crystal; space group; system; theory; remark; result
Mn2CuNiGe4O12; R-3, rhombohedral; -; ML-r2SCAN+U; -; CBM effective mass 7.3 m_0
non-crystalline silicon aluminum tantalum oxynitride (Si0.59Al0.28Ta0.13O1.522N0.269); -; -; ML-HSE06; a learned potential made the glass; estimated bandgap with tail states 4.12 eV
Cr2O(ClO3)2; Pba2, orthorhombic; carbon substituting for oxygen; ML-r2SCAN+rVV10 with HSE06 band edges; further charges may be stable; (0/−) acceptor level above the valence band 2.19 eV
amorphous Fe67Si16P8Ta9; -; -; ML-r2SCAN; "a learned potential made the glass; the modulus is about 15% above a fully relaxed glass's"; Young modulus 159 GPa
C18H17N3; P-1, triclinic; interchange of one C atom and one H atom, charge: 0; ML-r2SCAN; -; energy cost of swapping two nearby atoms 0.85 eV
Na5LiLa2F12; R3, rhombohedral; -; ML-r2SCAN; -; electronic dielectric constant 2.13
Ru(0001) on LiNbO3(11−20) (lithium niobate structure); -; -; ML-r2SCAN+rVV10 with HSE06 band edges; -; electron injection barrier 1.24 eV
Mg3HgSe4; P-43m, cubic; interstitial magnesium diffusion, ion charge: 2, path: the easiest; ML-r2SCAN+rVV10 on a learned potential's paths; -; E_mig 0.87 eV
Sc2PtCdAs2O2; P-4m2, tetragonal; -; ML-r2SCAN; -; plasma frequency 3.70 eV
(0001) Ni2Zr5InN6Bi surface; P3m1, trigonal; -; ML-r2SCAN; -; E_surf 0.29 J/m^2
Li3Mg2Sc3In; Cmcm, orthorhombic; neutral indium-site vacancy, in the indium-rich limit; ML-r2SCAN; -; formation energy 2.58 eV
Mn; P4132; dilute W solute; ML-r2SCAN; -; heat of solution ΔH_sol from the pure element 0.62 eV
AlInP2(112) (P-4m2) [zincblende (110)] on a VFeSb(110) (F-43m) substrate; -; -; ML-r2SCAN+rVV10 with HSE06 band edges; -; ΔEv (AlInP2 relative to VFeSb) -0.62 eV
MnCrMo2RhW3; Pnma; -; ML-PBEsol; -; ρ(300 K) 34.9 μΩ cm
Li6CoNi; I4/mmm, tetragonal; -; ML-r2SCAN; -; plasma frequency 4.06 eV
Nb2Rh6B; Fm-3m; (110) surface; ML-r2SCAN+rVV10; -; E_surf 2.82 J/m^2